ML-r²SCAN+rVV10 gives cubic CsHgF3 (100) with a hexagonal Ru (10-10) overlayer (remark: this method failed a lab check) a work of separation of 2.29 J m-2.
ML-r2SCAN predicts that the (001) surface of BaHf2Ta2Zn3P7 in Cm has a work function Φ of 2.67 eV.
ML-r²SCAN with HSE06's shift predicts that amorphous As35In13Se20Te32 (remark: a learned potential made the glass; this method failed a lab check) has an estimated Tauc gap of 0.91 eV.
ML-r²SCAN+rVV10 gives a film of CuZn (110) on Mo2C (110) (remark: this method failed a lab check) a work of separation of 3.30 J m-2.
ML-r2SCAN gives SnAuSr2 in P2_1/m a plasma frequency ωp of 2.48 eV.
ML-r2SCAN gives PtZnAgO4 in C2/m (remark: without LO-TO splitting) a highest phonon wavenumber at q = 0 (without LO–TO splitting) of 629 1/cm.
ML-r2SCAN gives the (110) surface of O3Cu4Sn4 in Immm a γ_surf of 0.36 J m-2.
ML-r²SCAN+U gives Sr3VCo2Mo3Cl6O6 in R-3m an effective mass of holes of 9.6 m_0.
ML-HSE06 gives MgPr6Sr2O12 in P2_1/c (remark: 4f levels left out) an estimated Eg of 4.67 eV.
ML-r2SCAN gives the Al2La (10-11) surface in P6/mmm a work function Φ of 3.58 eV.
ML-r2SCAN predicts that the Co7U3B2 (20-21) surface in P6_3/mmc has a γ_surf of 2.36 J m-2.
ML-r²SCAN+rVV10 with HSE06 band edges predicts that trigonal BaMg2As2 (0001) grown on tetragonal CaZnF4 (001) has a valence band lineup (BaMg2As2 measured from CaZnF4) of 5.95 eV.
ML-r2SCAN gives amorphous W36B42Al14Ta8 (remark: a learned potential made the glass) an E_form of -0.05 eV per atom.
ML-HSE06 gives K2Mg3C3O9F2 in P6_3/mmc a high-frequency dielectric constant ε∞ of 2.26.
ML-r2SCAN predicts that InAsS in P321 (remark: without LO-TO splitting) has a highest phonon wavenumber at q = 0 (without LO–TO splitting) of 312 1/cm.
an ML model of the study of a defect (r²SCAN, against HSE06's band edges) predicts that the C_i defect in Bi2Si2O7 in C2/m (remark: further charges may be stable) has a formation energy of the defect with the Fermi level at mid-gap, under growth conditions that favour it of 3.22 eV.